Q: What does an ML model of a dielectric-dependent hybrid with spin–orbit coupling give for β-Al₀.₂₅In₀.₂₅Ga₁.₅O₃/β-(InₓGa₁₋ₓ)₂O₃ (x = 0.125) (substrate: β-Al₀.₂₅Ga₁.₇₅O₃(−201)) (remark: this method failed a lab check)?
A: The valence-band offset (first layer minus the second layer) is -0.02 eV.

Q: What does an ML model of a dielectric-dependent hybrid with spin–orbit coupling give for BaTiO3/CaZr0.75Ti0.25O3 on NaNbO3(001) (remark: this method failed a lab check)?
A: The valence-band offset (first layer minus the second layer) is 0.67 eV.

Task: estimate the ML model of a dielectric-dependent hybrid with spin–orbit coupling result for KₓAg₁₋ₓNbO₃ (x = 0.5)/NaTaₓNb₁₋ₓO₃ (x = 0.75) (substrate: KTa₀.₅Nb₀.₅O₃(001)) (remark: this method failed a lab check).
Answer: valence-band offset (first layer minus the second layer) 0.39 eV

Task: estimate the ML model of a dielectric-dependent hybrid with spin–orbit coupling result for K0.5Na0.5Ta0.25Nb0.75O3/BaTiO3 on LaScO3(001) (remark: this method failed a lab check).
Answer: valence-band offset (first layer minus the second layer) -0.09 eV